Compound & Symmetry & Case & Theory & ΔE$_f$ [eV] \\
\hline
SrPrCuSe$_3$ & Pnma & neutral vacant copper site, Cu-rich & ML-r²SCAN & 0.68 \\
C$_{10}$H$_{10}$F$_6$O & P$\bar{1}$ & neutral vacant fluorine site, F-rich & ML-r2SCAN+rVV10 & 3.86 \\